crystal	symmetry	functional	bulk over shear modulus
orthorhombic antiperovskite Ca₃GeO	Pnma, orthorhombic	ML-r2SCAN+rVV10	1.29
C₆Fe₄W₃	R-3m, rhombohedral	ML-r²SCAN	1.64
MgSc₄Zr	C2/m, monoclinic	ML-r²SCAN	1.81
N₄Ni₄Y	P4₂/nmc, tetragonal	ML-r²SCAN	2.86